Machine-learning estimates, not calculations

formula	space group	system	functional	result
monoclinic HfO2	P21/c	Y_Hf-Ni_i pair	surrogate HSE06	binding energy when E_F lies at mid-gap 0.44 eV
wurtzite AlN	P63mc	substitutional phosphorus on the aluminum sublattice beside substitutional arsenic on the nitrogen sublattice	ML-HSE06	complex binding energy for total charge 0 1.3 eV
bixbyite Y2O3	-	S at an O site next to W replacing an Y atom	estimated HSE06	charge-neutral pair binding energy 1 eV
4H-SiC	P63mc	P at a site normally held by Si immediately neighbouring one Ge atom in place of a host C atom	ML-estimated HSE06	binding energy associated with Ge_C(0) + P_Si(+1) → Ge_C–P_Si(+1) 0.46 eV